In place of calculations or measurements, all entries below give a machine-learned model's estimate of what the named method would yield. Some random noise has been added.

Density functional theory with ML-HSE06 puts the incremental interstitial binding energy for the defect in Ge made by adding an interstitial Ta atom to a vacancy with four Zn on neighbouring lattice sites (remark: all defects neutral) at 2.5 eV.
Estimated interfacial work of separation (both surfaces relaxed, impurity retained by the one that binds it more strongly) for Nb(110) on Ti-ended Ti5Si3(0001) (Mn5Si3 structure) with 2.8 atoms of S per square nanometre where the two meet (remark: this method has passed no lab check, and failed one on pairs that react) (ML-r2SCAN+rVV10): 3.0 J/m2.
In the ML-HSE06 description of Y occupying one In site next to the Mo-on-In substitution in InGaAs2, the defect binding energy (pair and separate parts all uncharged, positive means bound) is 0.2 eV.
As for the vanadium-on-Cu substitution as a nearest neighbour of the Sn-on-Cu substitution in Cu2O (Pn-3m), the pair stabilization energy (energy saved by combining two neutral defects into a neutral complex) with ML-HSE06 comes out at about 1.7 eV.
The value we adopt for the ML-r2SCAN segregation energy (negative when the best interface site is more stable than a site inside the semiconductor) of an interstitial Mo atom at the junction of Ta5Sb4 and Ge(111) (remark: an idealized interface) is -2.48 eV.
The interfacial work of separation (both surfaces relaxed, impurity retained by the one that binds it more strongly) obtained with ML-r2SCAN for Cr(110)/tungsten carbide-type TaN(10-10) with a sheet density of 1.1e15 Cl atoms per cm² between film and substrate (remark: not checked against measurements) is about 0.06 J/m².
For the H interstitial placed at the Ni2Si-on-SiGe(110) interface (remark: an idealized interface), ML-r2SCAN gives the segregation energy per atom (most stable interface position minus a position inside the semiconductor) as about -1.36 eV.
Within ML-HSE06, the trap binding energy (last interstitial only, all species neutral, positive if trapped) for the defect in silicon made by adding interstitial Na to a complex of one vacancy and four Ga on adjoining lattice sites comes to about 2.1 eV.
The entry for Sn(100) on C49-type HfSi2(111) with 10.5 atoms/nm² of H between them (remark: this method has passed no lab check, and failed one on pairs that react) records the ML-r2SCAN+rVV10 film-substrate work of separation (including relaxation, with the impurity remaining on the surface where it is more stable) as 0.5 J/m2.
The predicted pairing energy (isolated neutral defects minus neutral pair, positive if bound) for Hf at an interstitial site and the Nb_i defect in adjacent positions in the α-Al2O3 lattice, using ML-HSE06, is about 1.8 eV.
Note on the Ge_Si substitutional defect at the boundary between Si(110) and a film of NiSi2 (remark: an idealized interface): interfacial segregation energy with ML-r2SCAN is 0.3 eV.
The table lists the ML-r2SCAN relaxed separation energy per unit area for an overlayer of NiAl(110) on α-MoB-type MoB(110) with 0.17 ML of B at the buried interface (remark: not checked against measurements) as 3.2 J/m².
The ML-r2SCAN functional places the bulk-to-interface transfer energy (dopant energy at the best interface site minus that in the semiconductor) for the WSi2/Ge(110) interface with the Ga-on-Ge substitution (remark: an idealized interface) at -0.6 eV.
Note that the ML-HSE06 binding energy (neutral pair relative to its separate neutral parts, positive if bound) for the 1NN complex of an extra Fe atom between lattice sites with the Pd_Si substitutional defect in SiGe is 1.7 eV.
ML-r2SCAN predicts the segregation energy (minimum dopant energy over interface sites minus its energy within the semiconductor) for a single Se atom replacing Si at the interface of Si(111) with an overlayer of LaB6 (remark: an idealized interface) to be -2.2 eV.
Within the ML-r2SCAN approximation, the interface segregation energy for the Li interstitial located at the Si(110)/Y2Au boundary (remark: an idealized interface) takes the value about -0.02 eV.
The ML-HSE06 functional places the pairing energy (isolated neutral defects minus neutral pair, positive if bound) for the first-neighbour pair formed by an interstitial Cl atom and one C atom in place of a host Te atom in ZnTe (F-43m) at 1.9 eV.
The ML-HSE06 number for the binding energy (separated minus paired, all defects neutral) of Sr at a site normally held by Ge directly beside a single Ag interstitial in germanium is 2.24 eV.
